About these data: all values are estimated by a machine-learned model of the named method and are neither calculated nor measured. Some random noise has been added.

The table lists the ML-predicted DFT-r2SCAN work of separation for an interface holding 1.33 ML of S between indium(101) and zinc oxide (11-20) (remark: not checked against measurements) as about 0.05 J/m2.
The predicted relaxed work of separation for molybdenum(110) on lanthanum oxide (0001) with 2.8e14 atoms/cm² of H between them (remark: this method failed a lab check: a work of adhesion's change between two substrates), using ML-predicted r2SCAN+rVV10, is 1.33 J/m2.
ML-predicted DFT-r2SCAN puts the relaxed work of adhesion for iridium(001) on palladium silicide (0001) with 8.3 atoms/nm² of C between them (remark: not checked against measurements) at 1.7 J/m2.
For the silver(111)/lanthanum oxyorthosilicate (-101) boundary decorated with 7.6 atoms of Cl per square nanometre (remark: not checked against measurements), the relaxed separation work expected from ML-predicted DFT-r2SCAN is about 0.31 J/m2.
If you need the impurity-modified work of separation for the copper(111)/titanium nitride (110) interface after the addition of a sheet density of 1.3e15 S atoms per cm² (remark: not checked against measurements), ML-predicted DFT-r2SCAN gives 0.8 J/m2.
If you need the work of separation after relaxation for the platinum(111)/magnesium gallate (001) interface after the addition of 0.86 ML of O (remark: this method failed a lab check: a work of adhesion's change between two substrates), ML-predicted r2SCAN+rVV10 gives about 0.32 J/m2.
For niobium(110) on hafnium monosilicide (210) with H at an areal density of 2.8 nm^-2 between them (remark: not checked against measurements), ML-predicted DFT-r2SCAN gives the relaxed work of separation (impurity left on the energetically preferred surface) as 3.2 J/m2.
Turning to the nickel monoaluminide (110)/magnesium fluoride (110) junction incorporating F at an areal density of 11.4 nm^-2 (remark: not checked against measurements), the ML-predicted DFT-r2SCAN separation energy per unit area (after relaxation, impurity kept on the side that minimizes the energy) amounts to about 0.56 J/m2.
What does ML-predicted r2SCAN+rVV10 give for the relaxed film-substrate work of separation of molybdenum dioxide (010) coated with copper(111), with P impurities at 7.4e14 cm⁻² at the boundary (remark: this method has passed no lab check, and failed one on pairs that react)? 0.72 J/m2.
The ML-predicted DFT-r2SCAN number for the relaxed separation work of the tantalum(110)/yttrium oxyfluoride (0001) stack with Mg impurities at 3.2e14 cm⁻² between the layers (remark: not checked against measurements) is 0.68 J/m2.
In ML-predicted DFT-r2SCAN, the interfacial work of separation (both surfaces relaxed, impurity retained by the one that binds it more strongly) associated with an interface holding 2.3 atoms/nm² of C between niobium(110) and dititanium nitride (111) (remark: not checked against measurements) is about 3.3 J/m2.
ML-predicted r2SCAN+rVV10 puts the relaxed adhesion energy (work per area to split the interface, minimized over which surface keeps the impurity) for the interface between palladium(001) and ruthenium dioxide (101) containing a sheet density of 1.2e15 C atoms per cm² (remark: this method has passed no lab check, and failed one on pairs that react) at 2.2 J/m2.
The short answer is that the ML-predicted r2SCAN+rVV10 separation energy per unit area (after relaxation, impurity kept on the side that minimizes the energy) for chromium(110) bonded to C-terminated tungsten carbide (0001) with 3.4e14 atoms/cm² of Ti in between (remark: this method has passed no lab check, and failed one on pairs that react) is 4.44 J/m2.
For reference, the ML-predicted DFT-r2SCAN relaxed work of separation (impurity left on the energetically preferred surface) for the copper(111)/Sc-terminated scandium diboride (0001) boundary decorated with C at a coverage of 0.14 ML (remark: not checked against measurements) is 3.50 J/m2.
For baddeleyite-structured hafnium oxide (111) covered first with F impurities at 8.2e14 cm⁻² and then with chromium(110) (remark: this method failed a lab check: a work of adhesion's change between two substrates), the relaxed separation work at the ML-predicted r2SCAN+rVV10 level of theory is about 1.60 J/m2.
